About these data: all values are estimated by a machine-learned model of the named method and are neither calculated nor measured. Some random noise has been added.

The table lists the ML-estimated r2SCAN bulk-to-interface segregation energy for a single Zn atom replacing Si located at the Si(110)/ScNi2Ga boundary (remark: an idealized interface) as -1.77 eV.
ML-estimated HSE06 puts the pair binding energy (energy of the isolated neutral defects minus that of the neutral pair) for Te occupying one O site with Se on the O sublattice as its nearest neighbour in CeO2 at about 0.75 eV.
ML-estimated r2SCAN+rVV10 predicts the relaxed work of separation (impurity left on the energetically preferred surface) for Co(0001)/Ti-ended tetragonal perovskite-type PbTiO3(100) with 9.2 C atoms per square nanometre between film and substrate (remark: this method failed a lab check: a work of adhesion's change between two substrates) to be 1.1 J/m2.
For reference, the ML-estimated HSE06 neutral complex binding energy for an interstitial B atom next to substitutional Bi on the S site in ZnS is 2.98 eV.
For the binding energy of the added interstitial for the complex formed when one Zr atom in an interstitial position joins a dopant-vacancy complex of composition Al3V in Ge (remark: all defects neutral), the ML-estimated HSE06 value is 1.6 eV.
Within the ML-estimated HSE06 approximation, the binding energy (energy released when two neutral defects form a neutral pair) for the Ca vacancy immediately neighbouring the As-on-F substitution in fluorite CaF2 takes the value about 6.82 eV.
Here the relaxed work of adhesion for the Ag(001)/fluorite-type BaF2(111) interface after the addition of F at a coverage of 3/4 ML (remark: not checked against measurements) is given by ML-estimated r2SCAN as about 0.6 J/m2.
If ML-estimated r2SCAN is used for an overlayer of Ag(111) on B-ended aluminium diboride-type TiB2(0001) with 7.2 atoms/nm² of O at the buried interface (remark: not checked against measurements), the resulting relaxed work of separation (impurity left on the energetically preferred surface) is about 1.0 J/m².
In this work, the relaxed separation work for a layer of TiN(001) on a substrate of TaN(110) (rock salt structure) with C at a coverage of 0.29 ML sandwiched between them (remark: not checked against measurements) at the ML-estimated r2SCAN level is 1.30 J/m².
The ML-estimated HSE06 result for the stepwise interstitial binding energy of germanium containing interstitial C attached to a monovacancy with two N substituted in its first shell (remark: all defects neutral) is about 2.9 eV.
With the ML-estimated HSE06 functional, the neutral-pair binding energy (positive when the pair is more stable than its separate neutral parts) for the first-neighbour pair formed by the Re-on-Zn substitution and the H_O substitutional defect in ZnO works out to 0.77 eV.
According to ML-estimated HSE06, the neutral-pair binding energy (positive when the pair is more stable than its separate neutral parts) for the 1NN complex of the B_Ge substitutional defect with the Mn_Si substitutional defect in SiGe, ordered as zinc blende (the real alloy is random) equals 0.6 eV.
Question: For the N3AsV cluster in silicon, what is the total binding energy (fully separated minus clustered, neutral charge states throughout) in ML-estimated HSE06? Answer: 9.7 eV.
The value we adopt for the ML-estimated r2SCAN interfacial segregation energy of substitutional Se sitting between the Hf2Cu film and the Si(001) surface (remark: an idealized interface) is -3.1 eV.
ML-estimated HSE06 | a complex of substitutional Ta on the Si site and S on the N sublattice at nearest-neighbour separation in β-Si3N4 | pair binding strength (energy by which the neutral pair lies below its separate neutral constituents) | about 1.7 eV
In the case of Fe2P-type Pd2Si(10-11) covered first with 4.7e14 C atoms per square centimetre and then with Pb(001) (remark: this method has passed no lab check, and failed one on pairs that react), the work of separation from ML-estimated r2SCAN+rVV10 is 1.4 J/m2.
The short answer is that the ML-estimated HSE06 binding energy (separated minus paired, all defects neutral) for a substitutional Cd atom as a nearest neighbour of the W_i defect in Si (Fd-3m) is 2.3 eV.
In ML-estimated r2SCAN, the segregation energy (negative when the best interface site is more stable than a site inside the semiconductor) associated with substitutional S on the Si site at the plane of contact between ScGe and Si(110) (remark: an idealized interface) is -3.53 eV.
